Machine-learning estimates, not calculations

[surrogate r2SCAN+rVV10] In(101)/SrSn(001) interface: work of separation (WoS) = 1.08 J/m^2
[surrogate r2SCAN+rVV10] P-3m1 CaCd2Sb2(0001) on I-42m Cu2ZnGeSe4(001): work of separation (WoS) = 0.63 J/m^2
[surrogate r2SCAN+rVV10] I4/mmm TiAl3(001) on I-4 Zr3Te(110): work of separation (WoS) = 3.76 J/m^2
[surrogate r2SCAN+rVV10] MnAs(10-11)/BaSnF6(11-20) interface (remark: this method failed a lab check: work of separation): work of separation (WoS) = 0.6 J/m^2
[surrogate r2SCAN+rVV10] CoSn2(100)/GaAs(110) interface (remark: this method failed a lab check: work of separation): work of separation (WoS) = 0.82 J/m^2
[surrogate r2SCAN+rVV10] Ag2BaSnSe4(001)/Ta3N5(001) interface: work of separation (WoS) = 0.84 J/m^2
[surrogate r2SCAN+rVV10] F-43m TaRuSb(110) on Pnnm CaBr2(110): work of separation (WoS) = 0.76 J/m^2
[surrogate r2SCAN+rVV10] P42/mnm IrO2(101) on P4/mmm FePt(001): work of separation (WoS) = 4.04 J/m^2
[surrogate r2SCAN+rVV10] AlInN2(100) [wurtzite (11-20)]/Sr3Ti2O7(001) interface: work of separation (WoS) = 2.41 J/m^2
[surrogate r2SCAN+rVV10] TaS2(0001)/CuBS2(101) interface (remark: this method failed a lab check: work of separation): work of separation (WoS) = 0.7 J/m^2
[surrogate r2SCAN+rVV10] SrGa2Te4(010)/K2PdCl6(111) interface: work of separation (WoS) = 0.49 J/m^2
[surrogate r2SCAN+rVV10] PtSb(10-11)/PtSn(10-11) interface: work of separation (WoS) = 2.74 J/m^2